Output of a DFT surrogate:

Calculations on CuGaCd₂VMn₂S₈ [C2/m] with ML-GW (G₀W₀@r2SCAN) yield an estimated band gap of 0.8 eV.